compound  space group  theory  predicted bandgap [eV]
monoclinic InNa2RbBr4  P2/m  ML-HSE06  3.49